ML estimates (not simulated directly)

ML-r2SCAN run on BiGaTeO₆ in #163 finished: G = 70 GPa